ML estimates for possibly hypothetical materials.

amorphous Hf17.6Al9.5Mg8.4La2.7O61.8 / ML-r2SCAN+rVV10 (remark: a learned potential made the glass) / Young's modulus: 137 GPa
ScHf2Sn3 (Pnma), (101) surface / ML-DFT (r2SCAN) / surface energy: 1.1 J/m2
CuNi2Al9 (P6/mmm, No. 191) / ML-DFT (r2SCAN) / plasma frequency: 5.0 eV
C30H22N2S6 (C2/m, No. 12), neutral nitrogen vacancy defect (v_N), μ_N at the N-rich limit / ML-r2SCAN+rVV10 / formation energy: 1.8 eV